Estimates for ideal, clean interfaces

With ML-predicted r2SCAN+rVV10, we obtain for a ZrTe (10-11)/PdGa (110) stack an interfacial work of separation of 2.5 J m-2.
With ML-predicted r2SCAN+rVV10, we obtain for a Ti5Si4 (001)/Ag2SiS3 (001) stack (remark: this method failed a lab check: work of separation) an interfacial work of separation of 1.92 J m-2.
With ML-predicted r2SCAN+rVV10, we obtain for Im-3m V(100) on I41/amd ScVO4(110) (remark: this method failed a lab check: work of separation) an interfacial work of separation of 2.4 J m-2.
Calculations on CuPd (110)/anatase-type TiO2 (101) with ML-predicted r2SCAN+rVV10 (remark: this method failed a lab check: a work of adhesion's change between two substrates) yield an interfacial work of separation of 0.95 J m-2.
With ML-predicted r2SCAN+rVV10, we obtain for a Ti5Se4 (100)/SrCu2O2 (100) stack (remark: this method failed a lab check: work of separation) an interfacial work of separation of 0.76 J m-2.
With ML-predicted r2SCAN+rVV10, we obtain for a Mo3B2 (100)/Ti5Se4 (110) stack an interfacial work of separation of 2.38 J m-2.